Estimated by a model fitted to DFT

Compound  Theory  Remark  Work of separation [J/m²]
strontium fluoride (110) on a barium zincate (01-12) substrate  ML-estimated r2SCAN+rVV10  -  0.99
P63/mmc Ru(0001) on P63/mmc Hf(10-10)  ML-estimated r2SCAN+rVV10  -  5.12
Pm-3m LiTl(110) on Pnma LaYO3(001)  ML-estimated r2SCAN+rVV10  this method failed a lab check: work of separation  1.21
yttrium dodecaboride (111) on a magnesium tetraboride (001) substrate  ML-estimated r2SCAN+rVV10  this method failed a lab check: work of separation  3.93
diplatinum silicide (112) on a zirconium ditelluride (0001) substrate  ML-estimated r2SCAN+rVV10  -  0.78
zirconium nitride (001) (rock salt structure) with a rhodium(001) overlayer  ML-estimated r2SCAN+rVV10  this method has passed no lab check, and failed one on pairs that react  3.89
Ag5SbS4(010) on a thallium bismuth sulfide (01-12) substrate  ML-estimated r2SCAN+rVV10  -  0.6
LuIr2(100) on a ruthenium(10-10) substrate  ML-estimated r2SCAN+rVV10  -  4.41
titanium(0001) on an yttrium monosilicide (010) substrate  ML-estimated r2SCAN+rVV10  -  2.46
gold(100) on an Ir3Si4(100) substrate  ML-estimated r2SCAN+rVV10  -  2.7
cadmium(0001) on a zirconium molybdate (20-1) substrate  ML-estimated r2SCAN+rVV10  this method failed a lab check: work of separation  0.51
platinum silicide (101) on a LaZn(110) substrate  ML-estimated r2SCAN+rVV10  -  3.15